Estimated by a model fitted to DFT

Task: estimate the ML-predicted r2SCAN+rVV10 result for cubic TbZn (110) on top of orthorhombic Pd3Te2 (110).
Answer: work of separation 2.7 J/m²